# Machine-learning estimates for real and hypothetical materials

With ML-r2SCAN+rVV10 with HSE06 band edges, we obtain for an orthorhombic Nb2B3(010)/orthorhombic YAlO3(100) stack, lattice match 2 (remark: this method failed a lab check) a Schottky barrier to the conduction band of 2.64 eV.
With ML-HSE06 with spin–orbit coupling, we obtain for the junction between In0.125Al0.375Ga0.5N and Zn0.9375Cd0.0625O, pseudomorphic on Mg0.0625Zn0.9375O(0001) (remark: this method failed a lab check) a valence band offset (In0.125Al0.375Ga0.5N relative to Cd0.0625Zn0.9375O) of -0.21 eV.
Calculations on the crystalline ZrAlN2/HfO2 interface, interfacial oxygen 7 nm⁻² with ML-r²SCAN (remark: a learned potential made the glass; this method failed a lab check) yield an eWF of 4.88 eV.
With ML-r2SCAN+rVV10, we obtain for Cd2I3Te (P2_1/c) an estimated band gap of 2.18 eV.
Calculations on the FeZn13–GaAs(001) interface with ML-r2SCAN with HSE06 band edges (remark: this method failed a lab check) yield a Schottky barrier to the conduction band of 0.68 eV.
With ML-r²SCAN, we obtain for PtRhSn4 (P-3) an E_f of -0.39 eV per atom.
Calculations on amorphous Zr46Ta37Mg11Ti6 oxide with ML-r2SCAN+rVV10 (remark: a learned potential made the glass) yield an energy of formation of -3.33 eV per atom.
Calculations on Bi2PN (P21) with ML-r²SCAN yield a resistivity ρ at 300 K of 70 μΩ·cm.